Output of a DFT surrogate for possibly hypothetical materials (not first-principles results).

At the ML-r²SCAN with HSE06 band edges level, C on N's site in Li4Sr2MgSi2N6 in C2/m (remark: further charges may be stable) shows a (+/0) defect level above the top of the valence band of 0.45 eV.
According to ML-HSE06, the point defect F_O in rhombohedral scandium tungsten oxide (Sc6WO12) in No. 148 (remark: further charges may be stable) has a (+/0) defect level above the top of the valence band of 3.82 eV.
At the ML-DD-RSH-CAM level, antisite Er on the H sublattice in monoclinic C₄H₅ErN₂O₇S in No. 14 (remark: further charges may be stable; 4f levels left out) shows a (+/0) defect level above the top of the valence band of 3.80 eV.
According to ML-HSE06, Li on Mg's site in CaCuMgVSe4 in Cmc21 (remark: further charges may be stable) has a (+/0) defect level above the top of the valence band of 0.06 eV.
At the ML-HSE06 level, the point defect Li_i in cubic barium monoselenide in No. 225 (remark: further charges may be stable) shows a (+/0) defect level above the top of the valence band of 2.79 eV.
According to ML-r²SCAN with HSE06 band edges, S on La's site in La3BiS3 in R3c (remark: further charges may be stable) has a (+/0) defect level above the top of the valence band of 0.17 eV.
At the ML-DD-RSH-CAM level, Li on Mg's site in MgCdO2 in Cm (remark: further charges may be stable) shows a (+/0) defect level above the top of the valence band of 1.38 eV.
At the ML-HSE06 level, the point defect V_Hg in triclinic Lu2HgSiO6 in No. 2 (remark: further charges may be stable) shows a (+/0) defect level above the top of the valence band of 0.79 eV.
According to ML-DD-RSH-CAM, Cd vacancy in Lu2Zn2CdCu2HgTe8 in P1 (remark: further charges may be stable) has a (+/0) defect level above the top of the valence band of 0.01 eV.
According to ML-r²SCAN with HSE06 band edges, interstitial Sr in Ra2SrO3 in Immm (remark: further charges may be stable) has a (+/0) defect level above the top of the valence band of 3.36 eV.
According to ML-HSE06, the point defect S_O in monoclinic silicon(IV) oxide in No. 15 (remark: further charges may be stable) has a (+/0) defect level above the top of the valence band of 1.42 eV.
According to ML-r²SCAN with HSE06 band edges, the point defect N_S in orthorhombic Hf2SN2 in No. 36 (remark: further charges may be stable) has a (+/0) defect level above the top of the valence band of 0.02 eV.